ML estimates for known or invented materials (not first-principles results).

Calculations on a Ga0.5Al0.5N/In0.125Al0.4375Ga0.4375N heterostructure, (0001) orientation, at the in-plane lattice constant of Al0.6875Ga0.3125N with ML-HSE06 + spin-orbit coupling (remark: this method failed a lab check) yield a valence band offset (Al0.5Ga0.5N relative to In0.125Al0.4375Ga0.4375N) of -0.30 eV.
Calculations on GaAs0.6875P0.25Sb0.0625/In0.3125Ga0.6875P on Si0.125Ge0.875(110) with ML-HSE06 + spin-orbit coupling (remark: this method failed a lab check) yield a valence band offset (GaAs0.6875P0.25Sb0.0625 relative to In0.3125Ga0.6875P) of 0.45 eV.